Surrogate-model predictions

estimated r²SCAN+rVV10 gives ThN(100) [Fm-3m]/NdSe(100) [Fm-3m] an interfacial work of separation of 1.2 J/m2.
estimated r²SCAN+rVV10 predicts that Fm-3m Ni(111) on Pm-3m TiRu(100) has an interfacial work of separation of 5.1 J/m2.
estimated r²SCAN+rVV10 gives Fm-3m Ni(100) on Pm-3m CsBr(100) (remark: this method failed a lab check: work of separation) an interfacial work of separation of 0.6 J/m2.
estimated r²SCAN+rVV10 gives Fm-3m PbSe(100) on P42/mnm NiF2(100) an interfacial work of separation of 0.4 J/m2.